All results below come from a machine-learned surrogate that estimates what the named method would give; none is a calculation or measurement. Some random noise has been added.

Note that the surrogate r2SCAN work of separation (relaxed, with the impurity staying on whichever surface gives the lower energy) for the CuAu(101)-on-rhombohedral perovskite-type LaAlO3(10-10) interface carrying 6.4e14 S atoms per square centimetre (remark: not checked against measurements) is 0.2 J/m².
For the Sn(100)/VN(001) (rock salt structure) interface with 8.0 O atoms per square nanometre (remark: not checked against measurements), the surrogate r2SCAN separation energy per unit area (after relaxation, impurity kept on the side that minimizes the energy) is about 0.9 J/m2.
The work of adhesion (energy per area to part the interface into relaxed surfaces, leaving the impurity where the energy is lower) obtained with surrogate r2SCAN+rVV10 for Re(0001)/Pb-ended tetragonal perovskite-type PbTiO3(100) with Mn impurities at 3.8e14 cm⁻² between film and substrate (remark: this method failed a lab check: a work of adhesion's change between two substrates) is 2.0 J/m2.
With exchange and correlation described by surrogate r2SCAN+rVV10, the separation energy per unit area (after relaxation, impurity kept on the side that minimizes the energy) for RuAl(110) in contact with aluminium diboride-type ScB2(10-11) across an interface containing 7.2 H atoms per square nanometre (remark: this method has passed no lab check, and failed one on pairs that react) is about 1.9 J/m2.
The surrogate r2SCAN+rVV10 number for the relaxed work of adhesion of TiSi2(111) (C49 structure) covered first with N at a dose of 8.7e14 cm^-2 and then with Al3Sc(111) (remark: this method has passed no lab check, and failed one on pairs that react) is 1.34 J/m².
Estimated relaxed separation work for a layer of Au(001) on a substrate of Pd2Si(11-21) (Fe2P structure) with O at a dose of 5.6e14 cm^-2 sandwiched between them (remark: this method has passed no lab check, and failed one on pairs that react) (surrogate r2SCAN+rVV10): 1.3 J/m².
Property: relaxed work of separation (cost per unit area of detaching the film, with the impurity on the more favourable face); system: the Au(111)-on-lithium niobate-type LiNbO3(11-20) interface carrying a sheet density of 9.8e14 S atoms per cm² (remark: not checked against measurements); surrogate r2SCAN value: about 0.25 J/m².
For a film of Ir(001) on zabuyelite-type Li2CO3(001) with H impurities at 1.3e15 cm⁻² at the interface (remark: this method failed a lab check: a work of adhesion's change between two substrates), the surrogate r2SCAN+rVV10 relaxed interfacial work of separation is 0.35 J/m².
With surrogate r2SCAN+rVV10, the work of separation after relaxation for TiAl(101) in contact with anti-CdI2-type Ta2C(01-12) across an interface containing a sheet density of 3.5e14 B atoms per cm² (remark: this method has passed no lab check, and failed one on pairs that react) is 4.2 J/m².
With exchange and correlation described by surrogate r2SCAN, the relaxed interfacial work of separation for Ag(001) on fluorite-type CoSi2(111) with H at 3.1 atoms per nm² between them (remark: not checked against measurements) is 1.16 J/m².
The relaxed interfacial work of separation that surrogate r2SCAN+rVV10 assigns to the CuZn(110)/FeSi-type CoSi(110) junction incorporating F at a dose of 3.7e14 cm^-2 (remark: this method has passed no lab check, and failed one on pairs that react) is 1.7 J/m².
